Properties predicted by machine learning for real and hypothetical materials (not calculations)

Q: What does ML-r2SCAN meta-GGA give for TeS3O9 (space group Cc)?
A: The wavenumber ν̃ of the most intense IR line is 990 cm^-1.

Task: estimate the ML-r²SCAN+rVV10 result for BaLiC2S2O6F7 (space group P-1).
Answer: vt 1.87 km s⁻¹